Learned estimates of DFT results for materials that may not exist (not calculations).

Calculations on the AuAl2/Ga2AsP(001) interface with ML-r²SCAN yield a γ_int of 0.94 J/m².
Calculations on ScRh6Sb4 (P-6m2) with ML-r²SCAN yield a shear elastic modulus of 44.6 GPa.